Compound & Symmetry & System & Theory & Remark & Result \\
\hline
La2O2Te & I4/mmm & - & ML-r2SCAN & without LO-TO splitting & top optical phonon 429 cm⁻¹ \\
NbLaW4Au2 & Pmma, #51 & - & ML-r2SCAN & - & bulk modulus 167 GPa \\
Mg(0001)/4H-type SiC(11−20) interface & - & - & ML-r2SCAN+rVV10 & this method failed a lab check & work of separation 2.10 J/m² \\
K0.5Ag0.5NbO3/Sr0.5Pb0.5HfO3 on KTaO3(001) & - & - & an ML model of a dielectric-dependent hybrid + spin-orbit coupling & this method failed a lab check & hole barrier from the first layer into the second -0.50 eV \\
Cs3Ag3AsP & R-3m, #166 & - & ML-HSE06 & - & electronic permittivity 6.34 \\
NiW2Se6 & P-3m1, #164 & - & ML-r2SCAN+rVV10 & - & bulk modulus 49.9 GPa \\
amorphous Bi39.1Hf5.3O27.8N27.8 & - & - & ML-r2SCAN+rVV10 & a learned potential made the glass & Young's modulus 51.5 GPa \\
cubic YZn(100)/cubic KF(100) & - & - & ML-r2SCAN+rVV10 with HSE06 band edges & this method failed a lab check & electron barrier 1.41 eV \\
Gd2Ru2Ag3 & P-1 & - & ML-r2SCAN & - & bulk modulus 100 GPa \\
BaSr7Mg4Mo4O24 & P21/m, #11 & Mg_Sr, under the most favorable growth conditions for the defect & ML-r2SCAN with HSE06 band edges & further charges may be stable & formation energy with Fermi level in mid gap 1.70 eV \\
HoTa3O6 & P6322 & Ta and O on each other's sites, charge: 0 & ML-r2SCAN & - & energy to exchange two nearby atoms 10.85 eV \\
CaSnN2 & Pna21, #33 & - & ML-HSE06 & - & predicted band gap 2.50 eV \\